| crystal | symmetry | case | theory | VBM depth below vacuum [eV] |
|---|---|---|---|---|
| CS2 | Cmce, No. 64 | (100) face | ML-r²SCAN+rVV10 | 6.6 |